# Predictions of a model fitted to DFT (not simulated directly)

We ran ML-r2SCAN on the (310) facet of tetragonal YTi4N4 (I4/m) and found that its Ead of F using r²SCAN is -2.55 eV. When the β-Al0.5In0.25Ga1.25O3/β-Al1.5In0.25Ga0.25O3 interface on a (010) β-Ga2O3 substrate is calculated with an ML model of a dielectric-dependent hybrid with spin–orbit coupling (remark: this method failed a lab check), the valence band offset ΔEv (positive if lower in β-Al1.5In0.25Ga0.25O3) is 0.29 eV.